Task: estimate the ML-r2SCAN+rVV10 result for Bi₃AsSe₃ (P2₁/m, no. 11).
Answer: DOS effective mass m_d* of the conduction band 0.55 m_0